Surrogate-model predictions for real and hypothetical materials (not first-principles results)

Compound  Symmetry  Case  Functional  Remark  Result
amorphous Fe$_{69}$Nb$_9$B$_{16}$P$_6$  -  -  ML-DFT-r2SCAN  a learned potential made the glass  energy of formation ΔE$_f$ -0.03 eV atom⁻¹
amorphous La42Hf35Zn23 oxide  -  -  ML-r²SCAN with HSE06's shift  a learned potential made the glass; this method failed a lab check  predicted Tauc gap energy E$_T$ 4.98 eV
trigonal Zn$_{11}$CdO$_{12}$  P$\bar{3}$m1  temperature: 300  ML-DFT-r2SCAN  -  lattice contribution to the thermal conductivity at 300 K (directional average, single isotope per element, r2SCAN + BTE) 10.4 W/m·K
hexagonal Ho$_4$MnOSe$_6$  P6$_3$mc  absolute temperature 300 K  ML-DFT-r2SCAN  -  κ$_L$ (isotopically pure) 0.64 W/m·K
monoclinic In(PO$_4$)F(110)  C2/c  from the bulk band edges  ML-DFT-HSE06  -  ionization potential (IP) 9.65 eV
LaNiPt2Al4  R-3m  (10-17) surface  ML-DFT-r2SCAN  -  specific surface energy 1.40 J/m²
BaPdGa4  Pmma  (001) surface  ML-DFT-r2SCAN  -  vacuum work function 2.21 eV
orthorhombic InAsSe  Pnma  -  ML-r²SCAN+rVV10  -  lattice contribution to the thermal conductivity at 300 K (directional average, single isotope per element, r2SCAN + BTE) 5.2 W/m·K
hexagonal manganese(21$\bar{3}$0)  P6/mmm  -  ML-DFT-r2SCAN  -  vacuum work function 4.07 eV
Pnma YAlO$_3$(100) covered by I4$_1$/amd Sn(101), coincidence cell 2  -  -  ML-r²SCAN+rVV10 with HSE06 band edges  this method failed a lab check  electron injection barrier 3.05 eV
monoclinic NiTe$_2$Pd$_7$Se$_8$(120)  P2$_1$/m  -  ML-DFT-r2SCAN  -  N adsorption energy (r2SCAN) 1.76 eV
Zn(0001)/B-type pentoxide-type Nb$_2$O$_5$(100)  -  -  ML-r²SCAN+rVV10 with HSE06 band edges  -  electron injection barrier 0.30 eV
Fm$\bar{3}$m KH(100) covered by I4/mmm Y$_2$BiO$_2$(103)  -  -  ML-r²SCAN+rVV10 with HSE06 band edges  this method failed a lab check  electron injection barrier 1.48 eV
hexagonal MgTa$_2$O$_5$  P$\bar{6}$m2  -  ML-DFT-HSE06  -  hole effective mass m$_p$* 0.98 m_0
amorphous 41.2BaO·33.8SiO$_2$·14.4Al$_2$O$_3$·10.6B$_2$O$_3$  -  -  ML-r²SCAN+rVV10  a learned potential made the glass  mass density 3.70 g/cm3
amorphous Cr$_{16}$Ge$_{10}$As$_7$Se$_{67}$  -  -  ML-DFT-r2SCAN  a learned potential made the glass  ε(0) 10.2
Ru  P63/mmc  dilute Si solute  ML-DFT-r2SCAN  -  ΔH$_{sol}$ (elemental solute reference) -0.48 eV
CoSn$_2$/H-terminated diamond(001) stack  -  -  ML-r²SCAN with HSE06 band edges  this method failed a lab check  electron injection barrier 4.91 eV
In$_{0.625}$Al$_{0.375}$As$_{0.5625}$P$_{0.4375}$/In$_{0.125}$Al$_{0.0625}$Ga$_{0.8125}$As heterojunction (substrate: InP(110))  -  -  ML-HSE06 + spin-orbit coupling  this method failed a lab check  conduction band offset of In$_{0.125}$Al$_{0.0625}$Ga$_{0.8125}$As with respect to In$_{0.625}$Al$_{0.375}$As$_{0.5625}$P$_{0.4375}$ -0.46 eV
C8H20AlN3  P-1  -  ML-r²SCAN+rVV10  -  conduction-band effective mass 1.74 m_0
cubic Ge$_6$Sb$_2$BC(100)  Fm$\bar{3}$m  -  ML-DFT-r2SCAN  -  specific surface energy 0.54 J/m²
monoclinic lanthanum vanadate  -  Cr on the vanadium site  ML-DFT-HSE06  further charges may be stable  donor level (+/0) above E$_v$ 2.47 eV
triclinic Li$_4$Sn$_3$V$_5$O$_{16}$  P1  -  ML-DFT-HSE06  -  optical dielectric constant 4.68
AlY7O12  C2/c  -  ML-DFT-r2SCAN  -  hole effective mass m$_p$* 5.6 m_0
cubic ordered CdTe$_{0.25}$Se$_{0.75}$  P$\bar{4}$3m  F on the Te site  ML-DFT-HSE06  further charges may be stable  donor level (+/0) above E$_v$ 1.41 eV
Fm$\bar{3}$m CaO(100) covered by C2/m CuAl(001)  -  -  ML-r²SCAN+rVV10 with HSE06 band edges  this method failed a lab check  electron injection barrier 1.77 eV
rhombohedral Sr$_2$Nb$_{15}$S$_{32}$(0001)  R$\bar{3}$  -  ML-RPBE  -  E$_{ads}$(H) from RPBE -0.27 eV
cubic Y$_3$ScGa$_4$O$_{12}$  Ia$\bar{3}$  -  ML-DFT-r2SCAN  -  incompressibility 184 GPa
hexagonal BaZn(GaO$_3$)F  P$\bar{6}$  Hg on the Ga site, in the growth limit that most favours this defect  ML-r²SCAN with HSE06 band edges  further charges may be stable  E$_{form}$ (E$_F$ at midgap) 1.95 eV
monoclinic scandium niobate  P2/c  -  ML-DFT-r2SCAN  -  static dielectric constant κ 25.1
monoclinic Y$_2$BeO$_4$  P2$_1$/c  interstitial H atom  an ML model of the study of a defect (r²SCAN, against HSE06's band edges)  further charges may be stable  defect formation energy E$_f$ (E$_F$ at midgap, most favorable chemical potentials) 1.26 eV
orthorhombic CsGa$_3$Sb$_4$  C222  Mg on the Ga site  ML-DD-RSH-CAM  further charges may be stable  acceptor level (0/−) above E$_v$ 0.01 eV